Estimates, from a fitted model

# ML-estimated fundamental gap [eV]; ML-estimated atomic volume [Å³]; ML-estimated Debye temperature θ_D [kelvins]; ML-estimated formation enthalpy [eV/at.]; ML-estimated thermal conductivity [W m⁻¹ K⁻¹]
In2Se2.5Te0.5, 1.52 31 165 -0.59 1.0
LaInCuS4, 1.76 22 277 -1.30 1.1
CuIn5S0.02Te7.98, 0.80 33 173 -0.38 1.5
ZrSe1.8O0.2 (P-3m1), 1.08 24 225 -1.68 3.9
Nb2S2O3, 1.83 17.2 341 -2.10 3.2
K0.94N0.06ZnAs, 1.11 26 262 -0.51 2.8
CuGa0.96In0.04Se2, 1.63 22 261 -0.58 4.5
Cs2CdF4, 6.43 21 211 -2.77 1.2